Predictions of a model fitted to DFT for known or invented materials (not calculations).

ML-r2SCAN predicts that Ca2MgIr4Sn3 (P-4m2, tetragonal) has a cohesive energy Ec of 4.92 eV/atom. ML-r2SCAN gives Ti2Zr5Si4N4 (R3m) a cohesive energy Ec of 6.35 eV/atom. ML-r2SCAN+rVV10 predicts that KAgIn2Te4 (C2/c, monoclinic) has a cohesive energy Ec of 2.98 eV/atom. ML-r2SCAN+rVV10 predicts that Ba3Au2Sb2 (C2/m, monoclinic) has a cohesive energy Ec of 3.85 eV/atom. ML-r2SCAN+rVV10 gives Hf2ZrTiTe8 (Pc) a cohesive energy Ec of 4.60 eV/atom. ML-r2SCAN gives Mg2(CN2)Br2 (C2/m, monoclinic) a cohesive energy Ec of 4.42 eV/atom. ML-r2SCAN+rVV10 predicts that ordered SnTe0.1Se0.75S0.15 (Pmn2_1, orthorhombic) has a cohesive energy Ec of 3.55 eV/atom. ML-r2SCAN+rVV10 gives Eu2GdCl7 (P1, triclinic) a cohesive energy Ec of 4.60 eV/atom. ML-r2SCAN predicts that ScY2N3 (P6_3/mmc, hexagonal) has a cohesive energy Ec of 6.33 eV/atom. ML-r2SCAN gives Li2SbS3 (P-1, triclinic) a cohesive energy Ec of 3.29 eV/atom. ML-r2SCAN predicts that Ta2ReZn (Fm-3m, cubic) has a cohesive energy Ec of 6.34 eV/atom. ML-r2SCAN gives Li3Pr5Ga6Cu6Hg3 (P1, triclinic) a cohesive energy Ec of 3.30 eV/atom. ML-r2SCAN predicts that CoTi2Ga7 (P4/mnc) has a cohesive energy Ec of 3.73 eV/atom. ML-r2SCAN gives Mg5NiGa4 (P4/mmm, tetragonal) a cohesive energy Ec of 2.60 eV/atom. ML-r2SCAN predicts that ZrNbAs (Fm-3m, cubic) has a cohesive energy Ec of 5.84 eV/atom. ML-r2SCAN gives Ti4Ru5Zn (P4/mmm, tetragonal) a cohesive energy Ec of 5.83 eV/atom. ML-r2SCAN gives Ag3FeMoV3O12 (Ia-3, cubic) a cohesive energy Ec of 5.20 eV/atom. ML-r2SCAN predicts that Y2Rh (P1, triclinic) has a cohesive energy Ec of 5.19 eV/atom. ML-r2SCAN+rVV10 predicts that Rb9AlO4 (I4/mcm, tetragonal) has a cohesive energy Ec of 3.04 eV/atom. ML-r2SCAN gives Y3Au7Si4 (Immm, orthorhombic) a cohesive energy Ec of 4.56 eV/atom. ML-r2SCAN predicts that Co6Ir (R-3m, rhombohedral) has a cohesive energy Ec of 5.05 eV/atom. ML-r2SCAN gives Ti11Mo5N15 (P4mm, tetragonal) a cohesive energy Ec of 6.38 eV/atom. ML-r2SCAN gives SrSiGa4 (Pmma, orthorhombic) a cohesive energy Ec of 3.24 eV/atom. ML-r2SCAN gives TiPdMg4 (F-43m, cubic) a cohesive energy Ec of 2.78 eV/atom. ML-r2SCAN+rVV10 predicts that InZrTe2 (P-3m1) has a cohesive energy Ec of 4.14 eV/atom. ML-r2SCAN gives MnPdPt (P21/m) a cohesive energy Ec of 4.85 eV/atom. ML-r2SCAN gives LiBa2B5O10 (P2_1/m, monoclinic) a cohesive energy Ec of 6.50 eV/atom. ML-r2SCAN predicts that CeZr2N4 (Cmce, orthorhombic) has a cohesive energy Ec of 6.73 eV/atom. ML-r2SCAN predicts that BaGdScSiTe2 (P3m1, trigonal) has a cohesive energy Ec of 4.56 eV/atom. ML-r2SCAN predicts that Ge9Te4Se16 (I-4, tetragonal) has a cohesive energy Ec of 3.16 eV/atom. ML-r2SCAN predicts that GaFe2Rh2W (F-43m, cubic) has a cohesive energy Ec of 5.33 eV/atom. ML-r2SCAN gives KTaN2 (P6_3mc, hexagonal) a cohesive energy Ec of 5.63 eV/atom.